Approximate values: calculated results with some random noise added.

Applied to Pnma Ni2Si(001) on P-6m2 GaSe(0001) (remark: this method failed a lab check: work of separation), approximate r2SCAN+rVV10 gives the ideal work of separation as about 0.5 J m⁻².
If approximate DFT (r2SCAN) is used for a Σ17(223) grain boundary in Cu, second form, with S for its roomy atom, the resulting grain boundary segregation energy per defect is about 0.07 eV.
According to approximate DFT (r2SCAN), the migration barrier in the (0 0 1) plane for As migration by the interstitial mechanism in SiC (P63mc, 4H, charge +1, unpaired electrons: 2) (remark: If the spin changes on the way, to 0 unpaired electrons, the barrier in HSE06 could be as low as 3.06 eV) equals about 3.10 eV.
In this work, the change in ΔE_v and ΔE_c (GaAs − Ge) for substitutional Pb on the Ge site at the GaAs/Ge(110) interface (1.46×10¹⁴ per cm²) at the approximate DFT (r2SCAN) level is 0.03 eV.
Within approximate DFT (r2SCAN), the 3D migration barrier for V_Ag-mediated Pd_Ag diffusion in fcc Ag comes to about 0.61 eV.
For the migration barrier height along [0 1 0] of interstitial tungsten (W_i) diffusion in ordered crystalline InGaZnO4 (+6 charge state) (remark: In r2SCAN a form with the displaced host atom further from the guest, or the host further rearranged, lies up to 2.0 eV below the lowest compact form), approximate DFT (r2SCAN) yields 2.0 eV.
For the rock salt-type HfC(110)–Co(0001) interface, the approximate r2SCAN+rVV10 ideal work of separation is about 4.6 J m⁻².
Property: E_seg,min; system: K in the Ni matrix (T = 750 K); approximate DFT (r2SCAN) value: -2.13 eV.
Approximate r2SCAN+rVV10 predicts the ideal work of separation for Ni(111) on Sn-ended Zr2SnC(0001) (211 MAX structure) (remark: this method failed its lab check) to be about 3.1 J m⁻².
The migration barrier height along [0 0 1] for interstitial silicon (Si_i) diffusion in β-Ga2O3 (+4 charge state) (remark: In r2SCAN a form with the displaced host atom further from the guest, or the host further rearranged, lies up to 0.2 eV below the lowest compact form), according to approximate DFT (r2SCAN), is about 1.20 eV.
Approximate DFT (r2SCAN) predicts the band offset shift (In0.25Ga0.75N − GaN) for zinc substituted for gallium or indium at the interface between In0.25Ga0.75N and the GaN(0001) substrate (2.85×10¹⁴ per cm²) to be 0.0 eV.
Approximate hybrid DFT (HSE06) predicts the highest solute-jump saddle-point energy E_sp for V_B-mediated Al_B diffusion in zinc blende BAs (-3 charge state) (remark: The r2SCAN search in 216 sites also met a path whose top is at only about 3.4 eV) to be about 1.0 eV.
Based on approximate hybrid DFT (HSE06), the double donor level (2+/+) below E_c for the aluminum vacancy next to oxygen-site chlorine in α-Al2O3 (R-3c) (remark: Cl_O–v_Al(+2) can rearrange into a lower defect; Cl_O–v_Al can rearrange into a lower defect) is estimated at about 7.60 eV.
Approximate DFT (r2SCAN) migration barrier height along [0 0 1] for interstitial chlorine (Cl_i) diffusion in α-quartz GeO2 (+1 charge state): 1.05 eV.
With approximate PBE0, the complex binding energy for F_O (q = -1) + Si_Sc (q = -1) -> (F_O–Si_Sc) (q = -2) (energy released on pairing) for scandium-site silicon next to oxygen-site fluorine in cubic Sc2O3 is about 0.8 eV.
The entry for zirconium-site germanium next to zirconium-site germanium in m-ZrO2 records the approximate DFT (r2SCAN) ΔE relative to the closest pair (lowest found, q = 0, d = 4.56 Å) as about 0.37 eV.
In approximate hybrid DFT (HSE06), the complex binding energy for neutral pair from neutral constituents (energy released on pairing) associated with interstitial oxygen next to silicon-site zirconium in alpha-quartz SiO2 is 0.35 eV.
Here the complex binding energy for neutral pair from neutral constituents (energy released on pairing) for oxygen-site sulfur next to oxygen-site carbon in beta-Ga2O3 is given by approximate hybrid DFT (HSE06) as about 1.2 eV.
